ML estimates for real and hypothetical materials (not calculations):

ML-r2SCAN gives Re4ON [P-6m2] a shear modulus of 177 GPa.
ML-r2SCAN gives amorphous La41As38Ta21 oxynitride with 37% N (remark: a learned potential made the glass) a formation energy E_f of -2.2 eV atom⁻¹.
ML-r2SCAN+rVV10 predicts that CrTeCu [P2/m, #10] has a ΔEf of -0.1 eV atom⁻¹.
ML-r2SCAN+rVV10 with HSE06 band edges gives orthorhombic YGe3(010) on top of orthorhombic GeSe(100) (remark: this method failed a lab check) an n-type SBH of 0.3 eV.
ML-HSE06 predicts that K5V6Cr3Te12 [R-3m, #166] has an estimated band gap of 0.1 eV.
ML-r2SCAN predicts that the (102) Ti5AlPb2 surface [I4/mcm, #140] has a work function of 4.0 eV.
ML-r2SCAN+rVV10 predicts that amorphous Y54Hf24Zr22 oxide (remark: a learned potential made the glass) has a Young's modulus (Y) of 127 GPa.
ML-PBEsol gives Co13Ge3 [Pm-3m, #221] a shear modulus of 89 GPa.
ML-r2SCAN predicts that largely disordered IrTi on amorphous HfSiO4 (remark: a learned potential made the glass; this method failed a lab check) has a metal gate effective work function of 4.3 eV.
ML-r2SCAN+rVV10 with HSE06 band edges gives Pm-3m YAg(100) on Fm-3m KI(100) (remark: this method failed a lab check) an n-type SBH of 0.6 eV.
ML-r2SCAN+rVV10 gives the (010) ScS2 surface [Pnma, #62] a specific surface energy of 0.6 J/m^2.
ML-r2SCAN with HSE06 band edges predicts that F on Se's site in HgBeSe2 [I-42d] (in the growth that favours it most) (remark: further charges may be stable) has a ΔHf (EF = E_VBM + Eg/2) of 1.5 eV.